All values below are estimates from a machine-learned model of what the named method would give, not calculations or measurements. Some random noise has been added.

Surrogate r²SCAN dopant segregation energy for an interface between a-HfTiO4 and Si (001) containing Fe at an interstitial site (remark: an idealized interface; a learned potential made the glass): about -0.34 eV.
Evaluating the segregation energy (final minus initial energy as the dopant leaves the semiconductor interior for the best interface site) for an interface between C49-TiSi2 and Ge (110) containing a single S interstitial (remark: an idealized interface) with surrogate r²SCAN gives -2.8 eV.
At the surrogate r²SCAN level, the bulk-to-interface segregation energy for the Zn_i defect at the interface that Si (110) forms with Re (hcp) (remark: an idealized interface) is -1.8 eV.
Estimated dopant segregation energy for an extra Sc atom between lattice sites at the interface between TiSi2 (C54) and Ge (001) (remark: an idealized interface) (surrogate r²SCAN): about -2.3 eV.
The segregation energy per atom (most stable interface position minus a position inside the semiconductor) for an extra Ni atom between lattice sites where Rh2Ge (Co2Si type) meets SiGe (001) (remark: an idealized interface), according to surrogate r²SCAN, is -1.9 eV.
Surrogate r²SCAN | an interface between Zn and Ge (001) containing C substituting for Ge (remark: an idealized interface) | segregation energy (final minus initial energy as the dopant leaves the semiconductor interior for the best interface site) | -0.38 eV
According to surrogate r²SCAN, the solute segregation energy (energy with the dopant at its preferred interface site less that with it in the semiconductor) for one Ge atom in place of a host Si atom at the interface of YGa6 (relaxed from COD 1523759) on Si (111) (remark: an idealized interface) equals -0.13 eV.
With surrogate r²SCAN, the interfacial dopant segregation energy for an extra Fe atom between lattice sites at the Si (001) face beneath a layer of BaSi (remark: an idealized interface) is -1.9 eV.
The surrogate r²SCAN value of the interfacial dopant segregation energy for one Co atom in an interstitial position at the junction of Mo and Si (001) (remark: an idealized interface) is about -2.5 eV.
Entry for Te substituting for Si at the buried interface of NbGe2-covered Si (110) (remark: an idealized interface): surrogate r²SCAN segregation energy per dopant atom = about -2.3 eV.
Density functional theory with surrogate r²SCAN puts the segregation energy per dopant atom for the B-on-Ge substitution at the Sb/Ge (110) interface (remark: an idealized interface) at 0.0 eV.
When a substitutional S atom at the a-Sc0.8Y0.2O1.5/Si (001) interface (remark: an idealized interface; a learned potential made the glass) is treated with surrogate r²SCAN, the interface segregation energy (lowest-energy interface site minus semiconductor bulk site) is about -0.8 eV.
When the Na interstitial at the buried interface of CoSi-covered Si (111) (remark: an idealized interface) is treated with surrogate r²SCAN, the segregation energy per dopant atom is -3.20 eV.
What does surrogate r²SCAN give for the segregation energy (dopant energy at the best interface site minus that inside the semiconductor) of N substituting for Si at the plane of contact between AuGa and SiGe (110) (remark: an idealized interface)? -1.99 eV.
